## Pd9ScSb2 in P4/mmm
ML-r2SCAN results
interband ε2 (1.5 eV): 34.4

## SnGaCsTe3 in Cmcm
ML-r²SCAN+rVV10 results
interband ε2 (1.5 eV): 3.66

## Ba2SnPt7 in P-4m2
ML-r2SCAN results
interband ε2 (1.5 eV): 26.5

## La2Au2BiGe in P3m1
ML-r2SCAN results
interband ε2 (1.5 eV): 26.1

## Ge11Ir2Pt7W3 in P4
ML-r2SCAN results
interband ε2 (1.5 eV): 24.9

## Sr4ScSi3 in Pmm2
ML-r2SCAN results
interband ε2 (1.5 eV): 10.4

## Ca3PdZn3Sn2 in P-62m
ML-r2SCAN results
interband ε2 (1.5 eV): 24.4

## Rh3Pt2Mo5Co10 in Pm
ML-r2SCAN results
interband ε2 (1.5 eV): 52.2

## Pt3La2SbSi4 in P-4m2
ML-r2SCAN results
interband ε2 (1.5 eV): 20.6

## BrNi5Au2 in I4/mmm
ML-r2SCAN results
interband ε2 (1.5 eV): 26.7

## Au3Rh2HgY in P63/mmc
ML-r2SCAN results
interband ε2 (1.5 eV): 25.9

## Sr6Ti8Zn15Cu12 in Pm
ML-r2SCAN results
interband ε2 (1.5 eV): 25.8